CuAl (001) on top of Al (111); ML-r2SCAN+rVV10 (remark: this method failed a lab check); work of separation 2.48 J/m2